| formula | symmetry | method | predicted band-gap energy [eV] |
|---|---|---|---|
| Na₂Zn₂Al₇P₉ | R3m | ML-HSE06 hybrid DFT | 1.64 |
| LiSrAgSiS₄ | I4̄ | ML-HSE06 hybrid DFT | 2.90 |
| Ca₆Te₃Se₂S | C2/m | ML-HSE06 hybrid DFT | 2.27 |
| Li₂Mg₂Ge₅O₁₃ | P1̄ | ML-HSE06 hybrid DFT | 4.96 |